These calculated values have been blurred a little, so none is exact

Formula; Case; Functional; Remark; Defect-pair binding energy for Si_Hf(0) + Sr_Hf(0) → Si_Hf–Sr_Hf(0) [eV]
polar orthorhombic HfO2; nearest-neighbor pair of substitutional strontium on the hafnium sublattice and silicon on the hafnium site; approximate HSE06; the host may rearrange around Si_Hf–Sr_Hf(0); 2